compound & space group & case & theory & solution energy relative to the elemental solute [eV] \\
\hline
Rh & Fm-3m & dilute Fe solute & ML-r²SCAN & -0.39 \\